YGa2Re2SnB2Ir2 (010) (Cmcm) | ML-RPBE | RPBE ΔE_ads(*N): 0.41 eV